Q: What does ML-r2SCAN meta-GGA give for Gd3Ni2 in P2_1/c?
A: The C33 is 84 GPa.

Q: What does ML-r2SCAN+rVV10 give for BaSb in Pbca (at 300 K)?
A: The heat-capacity-weighted phonon–phonon linewidth in per cent of frequency is 1.66.

Q: What does ML-r2SCAN+rVV10 give for Co2MnSi (111)/SrGeTeO6 (0001)?
A: The interface dipole is 2.86 eV.

Q: What does ML-HSE06 hybrid DFT give for Li2Co2B12O21 in C2/c?
A: The estimated smallest direct gap is 5.02 eV.

Task: estimate the ML-HSE06 hybrid DFT result for Cs3Au3Bi2 in R-3m.
Answer: estimated minimum vertical band gap in the presence of SOC 1.44 eV

Task: estimate the ML-r2SCAN meta-GGA result for calcium selenite in Pnma.
Answer: F_vib(1000 K) -239 meV per atom

Task: estimate the ML-r2SCAN meta-GGA result for Au2ZnAl3 in P4/mmm.
Answer: minimum unscreened plasma energy over polarizations 6.75 eV

Q: What does ML-r2SCAN meta-GGA give for PdAlO2 in P6_3/mmc?
A: The C44 is 56.5 GPa.

Task: estimate the ML-r2SCAN shifted to the HSE06 gap + SOC result for Ca2Sb2O5 in Pnma.
Answer: direct absorption edge (α = 1 μm⁻¹) 2.96 eV

Q: What does ML-r2SCAN meta-GGA give for Rh3Rb2S2 in R-3m?
A: The C33 is 78 GPa.

Q: What does ML-r2SCAN+rVV10 and r2SCAN give for NaSe3 in C2?
A: The C66 is 7.0 GPa.

Task: estimate the ML-r2SCAN meta-GGA result for Ti85Zr10B5 glass (remark: a learned potential made the glass).
Answer: average coordination number 11.9